{"formula": "K3Au5Tl", "sg": "No. 74", "xc": "ML-DFT-r2SCAN", "interband contribution to ε2 at 5 eV": 3.58}
{"formula": "SrZr5Sn3", "sg": "No. 193", "xc": "ML-DFT-r2SCAN", "lowest free-carrier plasma energy [eV]": 1.91}
{"formula": "Li3Zn2In3Se4O4", "sg": "No. 11", "xc": "ML-r²SCAN+rVV10", "Young's modulus [GPa]": 59}
{"formula": "AgTePS4O2", "sg": "No. 9", "case": "at 300 K", "xc": "ML-DFT-r2SCAN", "100 × τ_4ph⁻¹/τ_total⁻¹ for heat-carrying modes": 28.6}
{"formula": "MgSc2Se4", "sg": "I-42d", "case": "(112) surface, from the bulk band edges", "xc": "ML-r²SCAN+rVV10", "E_vac − E_CBM [eV]": 4.22}
{"formula": "KSc6Zr2N9", "sg": "P-3m1", "xc": "ML-DFT-r2SCAN", "predicted lowest direct bandgap [eV]": 1.48}
{"formula": "ZrNiGeAl", "sg": "No. 216", "xc": "ML-DFT-r2SCAN", "interband contribution to ε2 at 2 eV": 16.2}
{"formula": "Ca2AlCuF8", "sg": "No. 15", "xc": "ML-DFT-r2SCAN", "elastic modulus c12 [GPa]": 53}
{"formula": "potassium tetrafluoroscandate", "sg": "No. 144", "xc": "ML-DFT-r2SCAN", "elastic modulus c12 [GPa]": 29}
{"formula": "Ta2Ga", "sg": "P42/mnm", "xc": "ML-DFT-r2SCAN", "product of bulk resistivity and mean free path (ρ0λ) along the optimal axis [×10⁻¹⁶ Ω m²]": 18.5}
{"formula": "Mg12GaNi3Ge6Pd5", "sg": "No. 7", "xc": "ML-DFT-r2SCAN", "remark": "probably metallic, and in good metals electrons carry most of the heat", "lower limit of lattice thermal conductivity [W m⁻¹ K⁻¹]": 0.90}
{"formula": "Ca3Mg2Cu2As4", "sg": "No. 164", "xc": "ML-DFT-r2SCAN", "polaronic electron mass [m0]": 0.61}
{"formula": "KLiHfCl6", "sg": "No. 160", "xc": "ML-r²SCAN+rVV10", "bulk modulus [GPa]": 15}
{"formula": "La2Si3O9", "sg": "P-1", "xc": "ML-r²SCAN+rVV10 shifted to the HSE06 gap", "optical absorption coefficient for vertical transitions at a wavelength of 589 nm [per μm]": 0.0}
{"formula": "BeIn2GeP4", "sg": "No. 7", "xc": "ML-r²SCAN+rVV10", "Young's modulus [GPa]": 118}
{"formula": "(103)-oriented zinc diphosphide surface", "sg": "No. 96", "xc": "ML-DFT-r2SCAN", "position of filled surface states above the valence band edge [eV]": 0.441}
{"formula": "Y2Se4AlSn", "sg": "No. 164", "xc": "ML-DFT-r2SCAN", "shear wave velocity [km s⁻¹]": 1.87}
{"formula": "LaAg5Cd7", "sg": "No. 44", "xc": "ML-DFT-r2SCAN", "elastic modulus c66 [GPa]": 18.4}
{"formula": "LaGaGe", "sg": "No. 187", "xc": "ML-DFT-r2SCAN", "interband contribution to ε2 at 0.75 eV": 51}
{"formula": "amorphous B87Sc11Ta2", "xc": "ML-DFT-r2SCAN", "remark": "a learned potential made the glass", "average bond length [Å]": 2.131}
{"formula": "Mg2Al", "sg": "No. 62", "xc": "ML-DFT-r2SCAN", "product of resistivity and mean free path [×10⁻¹⁶ Ω m²]": 11.8}
{"formula": "cubic C(100) grown on SrGa4O7(100)", "xc": "ML-r²SCAN+rVV10 with HSE06 band edges", "conduction band offset of C with respect to SrGa4O7 [eV]": 2.76}
{"formula": "K6OBr2Cl2", "sg": "No. 3", "xc": "ML-r²SCAN+rVV10", "mean atomic volume [Å³/atom]": 31.0}
{"formula": "Ga2S2Se", "sg": "No. 44", "xc": "ML-r²SCAN+rVV10", "Debye temperature from the mean phonon frequency [K]": 400}
{"formula": "La2Fe2GaPd2Si", "sg": "No. 1", "xc": "ML-DFT-r2SCAN", "absolute spin polarisation at the Fermi level [%]": 0.8}
{"formula": "Zn2Mn(SbO4)2", "sg": "No. 14", "xc": "ML-r²SCAN+U", "predicted band gap volume deformation potential [eV]": 0.69}
{"formula": "Na2O(111)/TiN(001) interface", "xc": "ML-r²SCAN+rVV10", "interfacial distance [Å]": 2.40}
{"formula": "YTi2Ru3", "sg": "No. 123", "xc": "ML-DFT-r2SCAN", "ħω_p (intraband, unscreened) [eV]": 4.89}
{"formula": "tavorite-type lithium vanadium fluorophosphate", "case": "at 300 K", "xc": "ML-r²SCAN+U", "90% quantile of the κL-weighted phonon frequency distribution [cm⁻¹]": 279}
{"formula": "Hf2ZrCo2", "sg": "P4/mbm", "xc": "ML-DFT-r2SCAN", "Fermi-level density of states [per eV per atom]": 1.03}
{"formula": "lanthanum oxyselenide", "sg": "No. 164", "case": "vanadium incorporated on the La sublattice", "xc": "ML-r²SCAN with HSE06 band edges", "remark": "further charges may be stable", "Ec − ε(0/−) [eV]": 1.23}
{"formula": "Tm3InO6", "sg": "Cmc21", "case": "at 300 K", "xc": "ML-DFT-r2SCAN", "phonon thermal diffusivity [mm²/s]": 1.50}